Output of a DFT surrogate for known or invented materials (not simulated directly):

According to ML-r2SCAN+rVV10, a PdCoO$_{2}$(01$\bar{1}$2) (R$\bar{3}$m)/PtGe$_{2}$(101) (Pnnm) junction (remark: this method failed a lab check) has a work of separation of 1.72 J/m². At the ML-r2SCAN+rVV10 level, Fm-3m ZrO2(110) on I4/mcm FeSn2(110) (remark: this method failed a lab check) shows a work of separation of 1.19 J/m². According to ML-r2SCAN+rVV10, a ScF$_{3}$(110) (Pm$\bar{3}$m)/TiO$_{2}$(101) (P4$_{2}$/mnm) junction, fit 2 (remark: this method failed a lab check) has a work of separation of 1.64 J/m². According to ML-r2SCAN+rVV10, a KErS$_{2}$(10$\bar{1}$4) (R$\bar{3}$m)/ScAl$_{3}$N$_{4}$(010) (Cm) [wurtzite (11-20)] junction (remark: this method failed a lab check) has a work of separation of 1.01 J/m². According to ML-r2SCAN+rVV10, P63/mmc Mg(10-10) on Fm-3m Ni(111) (remark: this method failed a lab check) has a work of separation of 2.80 J/m². At the ML-r2SCAN+rVV10 level, a Cs$_{2}$TeBr$_{6}$(111) (Fm$\bar{3}$m)/CuGaSe$_{2}$(110) (I$\bar{4}$2d) junction (remark: this method failed a lab check) shows a work of separation of 0.21 J/m². According to ML-r2SCAN+rVV10, Fm-3m BaF2(110) on R3m InSe(0001), fit 2 (remark: this method failed a lab check) has a work of separation of 0.23 J/m². According to ML-r2SCAN+rVV10, P63/mmc Ru(10-10) on R32 Ni3Se2(10-11) (remark: this method failed a lab check) has a work of separation of 2.83 J/m². According to ML-r2SCAN+rVV10, a ZrSiO$_{4}$(100) (I4$_{1}$/amd)/V$_{3}$Si(100) (Pm$\bar{3}$n) junction (remark: this method failed a lab check) has a work of separation of 2.00 J/m². According to ML-r2SCAN+rVV10, a Mg(0001) (P6$_{3}$/mmc)/MgMoO$_{4}$(110) (C2/m) junction (remark: this method failed a lab check) has a work of separation of 0.61 J/m². According to ML-r2SCAN+rVV10, a Cd(0001) (P6$_{3}$/mmc)/RuGa$_{2}$(010) (Fddd) junction (remark: this method failed a lab check) has a work of separation of 1.81 J/m². According to ML-r2SCAN+rVV10, a GeSe(001) (Pnma)/YScO$_{3}$(001) (Pnma) junction, fit 3 (remark: this method failed a lab check) has a work of separation of 0.80 J/m².